{"compound": "InGa2N3", "space_group": "Cmc21", "method": "ML-r2SCAN meta-GGA", "static ε_r": 11}
{"compound": "LaY3H4O8", "space_group": "P2_12_12_1", "method": "ML-HSE06 hybrid DFT", "static ε_r": 15}
{"compound": "GaRe2BO10", "space_group": "I-4", "method": "ML-r2SCAN meta-GGA", "static ε_r": 5.2}
{"compound": "LiNO3", "space_group": "R3c", "method": "ML-r2SCAN meta-GGA", "static ε_r": 5.8}
{"compound": "BaMg2Bi2", "space_group": "P-3m1", "method": "ML-r2SCAN meta-GGA", "static ε_r": 16}
{"compound": "Ag2InGaSe4", "space_group": "I-4", "method": "ML-r2SCANh", "static ε_r": 10}
{"compound": "YGeTe3", "space_group": "P-31m", "method": "ML-r2SCAN and r2SCAN+rVV10", "static ε_r": 13}
{"compound": "YCu5S4", "space_group": "Immm", "method": "ML-r2SCAN and r2SCAN+rVV10", "static ε_r": 18}
{"compound": "NSbSe", "space_group": "P2_13", "method": "ML-r2SCAN meta-GGA", "static ε_r": 23}
{"compound": "LaCoSnO6", "space_group": "P312", "method": "ML-r2SCAN+U and HSE06", "static ε_r": 19}
{"compound": "TeSnMoO6", "space_group": "P4_2nm", "method": "ML-r2SCAN+U and HSE06", "static ε_r": 21}
{"compound": "Hf(P2S6)2", "space_group": "I4_1/a", "method": "ML-r2SCAN and r2SCAN+rVV10", "static ε_r": 8}
{"compound": "Rb3Ca2Br9", "space_group": "P6_3/mmc", "method": "ML-r2SCAN+U+rVV10 and HSE06", "static ε_r": 8}
{"compound": "SrMgSiS4", "space_group": "P31", "method": "ML-r2SCAN+rVV10", "static ε_r": 10}
{"compound": "LaHgO2", "space_group": "Immm", "method": "ML-r2SCAN meta-GGA", "static ε_r": 15}
{"compound": "LiBr3O8", "space_group": "P-4", "method": "ML-r2SCAN meta-GGA", "static ε_r": 8}
{"compound": "Sr3Sc3GeNO8", "space_group": "C2", "method": "ML-r2SCAN and r2SCAN+rVV10", "static ε_r": 20}
{"compound": "CuScSe2", "space_group": "C2/m", "method": "ML-r2SCAN and r2SCAN+rVV10", "static ε_r": 18}
{"compound": "KNaBi2Ti2O8", "space_group": "P-1", "method": "ML-r2SCAN meta-GGA", "static ε_r": 18}
{"compound": "MgMnNi11Rh4O20", "space_group": "C2/c", "method": "ML-r2SCAN+U and HSE06", "static ε_r": 11}
{"compound": "Mg2SiO4", "space_group": "Cmc2_1", "method": "ML-r2SCAN meta-GGA", "static ε_r": 15}
{"compound": "Na2SnSe2S", "space_group": "Cmc2_1", "method": "ML-r2SCAN and r2SCAN+rVV10", "static ε_r": 7}
{"compound": "Y3WH7", "space_group": "C222_1", "method": "ML-r2SCAN+U and HSE06", "static ε_r": 17}
{"compound": "BaTa2O6", "space_group": "Imma", "method": "ML-HSE06 hybrid DFT", "static ε_r": 61}